A fitted model's guesses for real and hypothetical materials.

compound & space group & method & bulk modulus [GPa] \\
\hline
Ta$_{3}$Nb$_{3}$Au$_{2}$O$_{12}$ & Cmmm & ML-r2SCAN & 201 \\
Zr$_{4}$C$_{2}$InS & P$\bar{6}$m2 & ML-r2SCAN & 145 \\
Nb$_{2}$V$_{3}$Ge & P6$_{3}$/mmc & ML-r2SCAN & 190 \\
Ba$_{4}$In$_{3}$Ga$_{2}$Cu$_{4}$Ag$_{2}$ & P1 & ML-r2SCAN & 39 \\
Ba$_{2}$MgPt$_{2}$In$_{3}$ & Cm & ML-r2SCAN & 47 \\
Si$_{6}$H$_{16}$N$_{2}$O$_{10}$Se$_{2}$V$_{2}$ & P$\bar{1}$ & ML-r2SCAN+rVV10 & 22 \\
MgZnNb2N4 & R3m & ML-r2SCAN & 229 \\
Ge$_{4}$ZnAl$_{3}$ & Pmmm & ML-r2SCAN & 72 \\